HfMg2TiGe6Rh2 (Pmma) / ML-r²SCAN / imaginary part of the interband dielectric function at 1.25 eV: 27.5
YTi2Rh4Al (R-3m) / ML-r²SCAN / imaginary part of the interband dielectric function at 1.25 eV: 26.0
Ca4Ta4FeGe4 (P-42m) / ML-r²SCAN / imaginary part of the interband dielectric function at 1.25 eV: 16.4
IrScS (P2_1/c) / ML-r²SCAN / imaginary part of the interband dielectric function at 1.25 eV: 18.1